Approximate values from a learned model for materials that may not exist (not first-principles results)

When GeSi5O12 (C2) is calculated with ML-GW (G₀W₀@r2SCAN), the predicted energy band gap is 9.02 eV.